Learned estimates of DFT results for known or invented materials

According to ML-r²SCAN+U and HSE06, ZnCoAl4O8 in F-43m has an ε(0) of 8.6. At the ML-r²SCAN and r²SCAN+rVV10 level, Cs3Bi2F9 in P-3m1 shows an ε(0) of 10.2. According to ML-r²SCAN+U and HSE06, CaMn3Ni2O9 in P-1 has an ε(0) of 14.6. At the ML-r²SCAN+U and HSE06 level, MnNi5B2Mo3O18 in R3 shows an ε(0) of 9.4. At the ML-r²SCAN level, InSnTaO6 in P321 shows an ε(0) of 18.3. According to ML-r²SCAN and r²SCAN+rVV10, PtCoO3 in C2/m has an ε(0) of 11.5. At the ML-r²SCAN and r²SCAN+rVV10 level, Hg2B5As in P213 shows an ε(0) of 15.4. According to ML-r²SCAN and r²SCAN+rVV10, Pr4Sb2S9 in C2/c has an ε(0) of 19.4.